Machine-learning estimates, not calculations

Compound  Theory  Remark  Interface separation energy [J m-2]
rhombohedral MgCN2(01-12)/tetragonal SnO2(100)  ML-r2SCAN+rVV10  -  0.62
cubic ScB12(111)/hexagonal Tm(10-10)  ML-r2SCAN+rVV10  -  4.79
I41/amd Sn(110) on Fm-3m CaTe(100)  ML-r2SCAN+rVV10  this method failed a lab check: work of separation  0.43
hexagonal WC(11-20)/hexagonal LaCu2(10-11)  ML-r2SCAN+rVV10  -  3.33
Cmcm ZrSi2(001) on P6/mmm BaAg5(10-10)  ML-r2SCAN+rVV10  -  1.8
Pnma Cr3C(011) on Im-3m Na(100)  ML-r2SCAN+rVV10  -  1.57
orthorhombic HfSi(110)/rock-salt PaN(111)  ML-r2SCAN+rVV10  -  2.73
fcc Ni(110)/tetragonal Ga2AsP(100) [zincblende (110)]  ML-r2SCAN+rVV10  this method failed a lab check: work of separation  2.92